Surrogate-model predictions

ML-predicted r2SCAN+rVV10 run on I4/mmm In(001) on P63/mmc WSe2(0001) (remark: this method failed a lab check: work of separation) finished: work of separation (WoS) = 0.4 J/m²
ML-predicted r2SCAN+rVV10 run on cubic HoTe (100)/monoclinic TiO (20-1) finished: work of separation (WoS) = 1.4 J/m²
ML-predicted r2SCAN+rVV10 run on monoclinic InGa3N4 (010) [wurtzite (11-20)]/cubic GaP (100) finished: work of separation (WoS) = 1.8 J/m²
ML-predicted r2SCAN+rVV10 run on Fe2P-type Pd2Si (0001)/CrSi2-type TaGe2 (0001) finished: work of separation (WoS) = 2.9 J/m²
ML-predicted r2SCAN+rVV10 run on Cu (111) in contact with LiGaO2 (010) (remark: this method failed a lab check: a work of adhesion's change between two substrates) finished: interfacial cleavage energy = 1.3 J/m²
ML-predicted r2SCAN+rVV10 run on L12-ordered CuAu3 (100)/rock-salt NbN (100) finished: work of separation (WoS) = 2 J/m²
ML-predicted r2SCAN+rVV10 run on hexagonal CaAgAs (10-10)/tetragonal K2HgO2 (110) finished: work of separation (WoS) = 1 J/m²
ML-predicted r2SCAN+rVV10 run on CuZn (110) in contact with Ta2C (01−12) (remark: this method has passed no lab check, and failed one on pairs that react) finished: interfacial cleavage energy = 3.4 J/m²
ML-predicted r2SCAN+rVV10 run on hexagonal La (0001)/hexagonal C (0001) finished: work of separation (WoS) = 0.9 J/m²
ML-predicted r2SCAN+rVV10 run on face-centered cubic Au (111)/cubic Ni3Ge (100) finished: work of separation (WoS) = 3.7 J/m²
ML-predicted r2SCAN+rVV10 run on hexagonal Zn (10-10)/monoclinic Nb2O5 (001) (remark: this method failed a lab check: work of separation) finished: work of separation (WoS) = 0.5 J/m²
ML-predicted r2SCAN+rVV10 run on P4/mbm Mo3B2(201) on Fdd2 Ba3P4(100) (remark: this method failed a lab check: work of separation) finished: work of separation (WoS) = 2.5 J/m²
ML-predicted r2SCAN+rVV10 run on trigonal MgI2 (0001)/rhombohedral RbLuSe2 (0001) finished: work of separation (WoS) = 0.2 J/m²
ML-predicted r2SCAN+rVV10 run on P-6m2 MoP(10-10) on Pm-3n V3Si(100) finished: work of separation (WoS) = 4.4 J/m²
ML-predicted r2SCAN+rVV10 run on monoclinic AlNbO4 (110)/cubic ZnTe (110) finished: work of separation (WoS) = 0.5 J/m²
ML-predicted r2SCAN+rVV10 run on Ir (001) in contact with zinc blende-type BN (110) (remark: this method failed its lab check) finished: interfacial cleavage energy = 2.5 J/m²
ML-predicted r2SCAN+rVV10 run on CuAu-I-type MnPt (101)/inverse perovskite Ti3InN (100) finished: work of separation (WoS) = 3.5 J/m²
ML-predicted r2SCAN+rVV10 run on tetragonal Nb5Se4 (110)/body-centered cubic K (110) finished: work of separation (WoS) = 0.6 J/m²
ML-predicted r2SCAN+rVV10 run on Na(110) on HfSi(210) (FeB structure) (remark: this method has passed no lab check, and failed one on pairs that react) finished: interfacial cleavage energy = 1.1 J/m²
ML-predicted r2SCAN+rVV10 run on orthorhombic AlInN2 (010) [wurtzite (10-10)]/orthorhombic SrBi2Ta2O9 (110) finished: work of separation (WoS) = 1.5 J/m²
ML-predicted r2SCAN+rVV10 run on cubic ScNiSb (100)/orthorhombic As2O5 (100) finished: work of separation (WoS) = 2.6 J/m²
ML-predicted r2SCAN+rVV10 run on Fm-3m InTe(110) on Pm-3n Nb3Ge(110) finished: work of separation (WoS) = 2.6 J/m²
ML-predicted r2SCAN+rVV10 run on cubic Ag2O (110)/cubic Ag2MoO4 (111) finished: work of separation (WoS) = 1 J/m²